ML estimates for possibly hypothetical materials.

Task: estimate the ML-r²SCAN+rVV10 result for the (001) surface of Ag2TaSbO6 [P21/c].
Answer: ionization energy 5.7 eV

Q: What does ML-r2SCAN give for the (01-18) surface of YMgAuO3 [R-3m]?
A: The ionization energy is 4.7 eV.

Task: estimate the ML-r²SCAN+D4 result for the (010) face of Sn5As2Se8 [Pbam].
Answer: ionization energy 4.9 eV

Task: estimate the ML-r2SCAN result for the (10-2) face of HRhSe2 [P2_1].
Answer: ionization energy 5.3 eV

Task: estimate the ML-r2SCAN result for the (10-11) face of AgRbF2 [P6_3/mmc].
Answer: ionization energy 4.7 eV

Task: estimate the ML-r2SCAN result for the (001) face of Pt2BiLiO4 [P4/nmm].
Answer: ionization energy 3.2 eV

Q: What does ML-r²SCAN+D4 give for the (0001) face of La2PH2I [P-3m1]?
A: The ionization energy is 5.6 eV.

Task: estimate the ML-r²SCAN+rVV10 result for the (2-1-12) face of Eu2BaI6 [P-31m].
Answer: ionization energy 3.8 eV

Task: estimate the ML-r2SCAN result for the (102) face of Al2MgGeAs4 [I-42m].
Answer: ionization energy 5.4 eV

Task: estimate the ML-r2SCAN result for the (010) surface of Sr2BiGaS5 [Cmc21].
Answer: ionization energy 5.8 eV

Task: estimate the ML-r²SCAN+rVV10 result for the (01-15) face of Cu3K2FrP2 [R-3m].
Answer: ionization energy 2.6 eV

Task: estimate the ML-r2SCAN result for the (131) face of Mn2PN3 [Cmc2_1].
Answer: ionization energy 4.4 eV

Q: What does ML-r2SCAN give for the (100) face of BSb [P4_2/mnm]?
A: The ionization energy is 4.6 eV.

Q: What does ML-r2SCAN give for the (11-23) face of Si3P2N6 [R-3c]?
A: The ionization energy is 5.8 eV.

Task: estimate the ML-r²SCAN+U result for the (110) face of Mo2WO6 [P4_2/mnm].
Answer: ionization energy 5.3 eV

Q: What does ML-r2SCAN give for the (001) face of GaLu7Gd8O24 [P-1]?
A: The ionization energy is 5.2 eV.

Task: estimate the ML-r²SCAN+rVV10 result for the (001) face of Np2TlSbTe2I6 [C2].
Answer: ionization energy 5.3 eV

Q: What does ML-r2SCAN give for the (001) face of HfCa2O4 [P4_2/ncm]?
A: The ionization energy is 4.9 eV.

Q: What does ML-r²SCAN+rVV10 give for the (211) surface of Pr3Sb5O12 [I-43m] (remark: 4f levels left out)?
A: The ionization energy is 5.0 eV.

Task: estimate the ML-r2SCAN result for the (001) face of CaBrF [P4/nmm].
Answer: ionization energy 7.9 eV

Q: What does ML-r2SCAN give for the (201) face of ordered MgSnSb0.5P1.5 [P222_1]?
A: The ionization energy is 5.2 eV.

Task: estimate the ML-r²SCAN+rVV10 result for the (021) face of GeCaMgP2 [Cmc2_1].
Answer: ionization energy 3.8 eV

Task: estimate the ML-r2SCAN result for the (021) face of TaMg2BO6 [Pnma].
Answer: ionization energy 6.8 eV

Q: What does ML-r2SCAN give for the (10-1) face of HfLi2O3 [C2/m]?
A: The ionization energy is 5.8 eV.